Surrogate-model predictions

Crystal & Theory & Remark & Ideal work of separation [J/m^2] \\
\hline
Na2HgO2 (110)/RbHoS2 (11-20) & ML-estimated r2SCAN+rVV10 & - & 0.53 \\
TiGa3 (001)/CaHBr (001) & ML-estimated r2SCAN+rVV10 & this method failed a lab check: work of separation & 0.73 \\
Pm-3m YbHg(110) on Pnma MoGe2(001) & ML-estimated r2SCAN+rVV10 & - & 2.39 \\
V2AlC (0001)/Ir (110) & ML-estimated r2SCAN+rVV10 & - & 6.21 \\
P63/mmc Co(10-11) on Cmcm YGe(111) & ML-estimated r2SCAN+rVV10 & - & 2.93 \\
P-6m2 TaN(10-10) on Fm-3m LiBr(100) & ML-estimated r2SCAN+rVV10 & this method failed a lab check: work of separation & 0.23 \\
PbS (110)/InGaAs2 (100) [zincblende (110)] & ML-estimated r2SCAN+rVV10 & - & 0.96 \\
V3Ge (110)/α-W (110) & ML-estimated r2SCAN+rVV10 & - & 5.8 \\
SiO2 (100) [P41212]/LiCoO2 (0001) & ML-estimated r2SCAN+rVV10 & - & 1.42 \\
HfSiS (001)/VH2 (110) & ML-estimated r2SCAN+rVV10 & - & 1.14 \\
SrGa4 (112)/PaAs (100) & ML-estimated r2SCAN+rVV10 & - & 1.28 \\
Al (110)/Hf5Te4 (110) & ML-estimated r2SCAN+rVV10 & - & 1.05 \\
As (0001)/FeAl6 (111) & ML-estimated r2SCAN+rVV10 & - & 0.94 \\
Au (100)/CdCN2 (01-12) & ML-estimated r2SCAN+rVV10 & this method failed a lab check: work of separation & 0.83 \\
P42/mnm Ti2N(111) on P4/mmm CuAu(001) & ML-estimated r2SCAN+rVV10 & - & 3.75 \\
Pm-3m ScPd3(111) on R-3m Bi(01-12) & ML-estimated r2SCAN+rVV10 & - & 1.99 \\
HfIr3 (111)/PrMg (111) & ML-estimated r2SCAN+rVV10 & - & 3.75 \\
ZrC (100)/AgI (110) & ML-estimated r2SCAN+rVV10 & this method failed a lab check: work of separation & 0.84 \\
Li2Se (110)/AlAs (110) & ML-estimated r2SCAN+rVV10 & - & 1.31 \\
HfH2 (112)/InSb (100) & ML-estimated r2SCAN+rVV10 & this method failed a lab check: work of separation & 1.32 \\
P63/mmc Ta3AlC2(0001) on P6/mmm AlB2(0001) & ML-estimated r2SCAN+rVV10 & - & 6.67 \\
I4/mcm Ta5Si3(101) on Fm-3m Al(111) & ML-estimated r2SCAN+rVV10 & - & 3.15 \\
orthorhombic SrZrO3 (010)/Li2PdO2 (001) & ML-estimated r2SCAN+rVV10 & - & 1.65 \\
R-3m KErTe2(0001) on P21/c Ba2TiO4(001) & ML-estimated r2SCAN+rVV10 & - & 0.77 \\
Pm-3m LiTl(100) on P4/nmm BaHfN2(001) & ML-estimated r2SCAN+rVV10 & this method failed a lab check: work of separation & 0.69 \\
Co3O4 (100)/BaSnO3 (100) & ML-estimated r2SCAN+rVV10 & - & 2.3 \\
Pmmn Cu3Al(001) on P63mc GaN(10-10) & ML-estimated r2SCAN+rVV10 & this method failed a lab check: work of separation & 2.19 \\
TaSi2 (0001)/LaMg (110) & ML-estimated r2SCAN+rVV10 & - & 2.78 \\
Pm-3m Ti3AlN(100) on F-43m InSb(100) & ML-estimated r2SCAN+rVV10 & this method failed a lab check: work of separation & 1.75 \\
MgPd (111)/Ag2ZnSnS4 (001) & ML-estimated r2SCAN+rVV10 & this method failed a lab check: work of separation & 1.59 \\
C2/m Ni3Sn4(20-1) on P63/mmc AuSn(10-11) & ML-estimated r2SCAN+rVV10 & - & 1.81 \\
RuAl (110)/K2Pt (110) & ML-estimated r2SCAN+rVV10 & this method failed a lab check: work of separation & 1.68 \\